# Properties predicted by machine learning for possibly hypothetical materials (not calculations)

NiAlTiK2Cl11 [Cm]
functional: ML-r²SCAN+U+rVV10 shifted to the HSE06 gap
birefringence Δn at 589 nm: 0.042

BaNb2O9P2 [Pnma]
functional: ML-r²SCAN+U shifted to the HSE06 gap
birefringence Δn at 589 nm: 0.38

SbCrP2Se5S2 [C2]
functional: ML-r²SCAN+rVV10 shifted to the HSE06 gap
birefringence Δn at 589 nm: 0.57

CaSc2B4O10 [P-1]
functional: ML-r²SCAN shifted to the HSE06 gap+SOC
birefringence Δn at 589 nm: 0.063

HgNaF3 [R3c]
functional: ML-r²SCAN shifted to the HSE06 gap
birefringence Δn at 589 nm: 0.0105

AcGe3N5 [P212121]
functional: ML-r²SCAN shifted to the HSE06 gap
birefringence Δn at 589 nm: 0.0236

FrSH [I4/m]
functional: ML-r²SCAN+rVV10 shifted to the HSE06 gap
birefringence Δn at 589 nm: 0.0219

W4AgAlZrO16 [P31m]
functional: ML-r²SCAN shifted to the HSE06 gap
birefringence Δn at 589 nm: 0.042

Ta8Sb7AsO24 [P-1]
functional: ML-r²SCAN+U shifted to the HSE06 gap
birefringence Δn at 589 nm: 0.76

Na3YN6O12 [P-1]
functional: ML-r²SCAN+U shifted to the HSE06 gap
birefringence Δn at 589 nm: 0.200

GaCdMgNaF8 [Cmmm]
functional: ML-r²SCAN shifted to the HSE06 gap
birefringence Δn at 589 nm: 0.0143

EuCdSnSe4 [Ama2]
functional: ML-r²SCAN+rVV10 shifted to the HSE06 gap
birefringence Δn at 589 nm: 0.37

C6H24Ca2N2ZnO24 [P-1]
functional: ML-r²SCAN+U+rVV10 shifted to the HSE06 gap
birefringence Δn at 589 nm: 0.117

CsK(SH)2 [Pm]
functional: ML-r²SCAN+rVV10 shifted to the HSE06 gap
birefringence Δn at 589 nm: 0.0200

NpPS4 [I41/acd]
functional: ML-r²SCAN shifted to the HSE06 gap
birefringence Δn at 589 nm: 0.081

AgSrClF2 [P4mm]
functional: ML-r²SCAN shifted to the HSE06 gap
birefringence Δn at 589 nm: 0.034

Mo2GdTlO8 [P2/c]
functional: ML-r²SCAN shifted to the HSE06 gap
birefringence Δn at 589 nm: 0.056

Cs3Ca2F3Cl4 [C2/c]
functional: ML-r²SCAN+rVV10 shifted to the HSE06 gap
birefringence Δn at 589 nm: 0.0139

CsPuSnS3 [P21/m]
functional: ML-r²SCAN+rVV10 shifted to the HSE06 gap
birefringence Δn at 589 nm: 0.67

ScCsS2 [R-3m]
functional: ML-r²SCAN+rVV10 shifted to the HSE06 gap
birefringence Δn at 589 nm: 0.118

Cr2MgSrO8 [R-3]
functional: ML-r²SCAN shifted to the HSE06 gap
birefringence Δn at 589 nm: 0.044

GaReGe [P4/nmm]
functional: ML-r²SCAN shifted to the HSE06 gap
birefringence Δn at 589 nm: 0.67

W2Lu2O9 [Cmc21]
functional: ML-r²SCAN shifted to the HSE06 gap
birefringence Δn at 589 nm: 0.095

NpPrO4 [C2/c]
functional: ML-r²SCAN shifted to the HSE06 gap
birefringence Δn at 589 nm: 0.176